Within ML-r²SCAN, the Si(100)/VCoSi interface, with Mg segregation is found to have an interfacial energy of 1.4 J/m2.

the Si(111)/ScCo interface, with Sb segregation was studied in ML-r²SCAN, where its interfacial energy equals -0.1 J/m2.

TaV2 on InP(110) was studied in ML-r²SCAN, where its interfacial energy equals -0.2 J/m2.

the Ge(100)/Nb3Rh interface was studied in ML-r²SCAN, where its interfacial energy equals 0.5 J/m2.

Within ML-r²SCAN, Tl on Ga2AsP(001) is found to have an interfacial energy of 0.8 J/m2.

ZrCo on SiGe(110) was studied in ML-r²SCAN, where its interfacial energy equals 0.1 J/m2.

Within ML-r²SCAN, the c-BN(110)/Ta2AlC interface is found to have an interfacial energy of 3.0 J/m2.

the Si(110)/HfGa2 interface, with Ga segregation was studied in ML-r²SCAN, where its interfacial energy equals 0.8 J/m2.

Within ML-r²SCAN, ScB12 on InAlP2(110) is found to have an interfacial energy of 1.5 J/m2.

the BAs(110)/Au5Sn interface was studied in ML-r²SCAN, where its interfacial energy equals 0.9 J/m2.

the GaAs(100)/NbB2 interface was studied in ML-r²SCAN, where its interfacial energy equals 1.4 J/m2.

Within ML-r²SCAN, the GaN(000-1)/Lu3Si5 interface is found to have an interfacial energy of 0.0 J/m2.

the diamond(110)/YSi interface was studied in ML-r²SCAN, where its interfacial energy equals 3.7 J/m2.

the AlAs(001)/ScZn interface was studied in ML-r²SCAN, where its interfacial energy equals -0.2 J/m2.

the GaP(110)/VIr3 interface was studied in ML-r²SCAN, where its interfacial energy equals 1.0 J/m2.

Within ML-r²SCAN, NbRh3 on β-Ga2O3(-201) is found to have an interfacial energy of 1.7 J/m2.

Within ML-r²SCAN, the ZnO(0001)/PdTe2 interface is found to have an interfacial energy of 1.1 J/m2.

Within ML-r²SCAN, the ZnO(0001)/Re3B interface is found to have an interfacial energy of 2.2 J/m2.

Within ML-r²SCAN, the 4H-SiC(0001)/AuPb2 interface is found to have an interfacial energy of 1.8 J/m2.

Within ML-r²SCAN, the InP(110)/ScCu2Ga interface is found to have an interfacial energy of -0.2 J/m2.

Within ML-r²SCAN, the AlN(0001)/Gd3Si5 interface is found to have an interfacial energy of 1.5 J/m2.

Within ML-r²SCAN, the CdZnTe2(110)/Li interface is found to have an interfacial energy of -3.6 J/m2.

Within ML-r²SCAN, the 6H-SiC(0001)/TiGe2 interface is found to have an interfacial energy of 1.7 J/m2.

Within ML-r²SCAN, the GaP(100)/Mo3Ge interface is found to have an interfacial energy of 1.2 J/m2.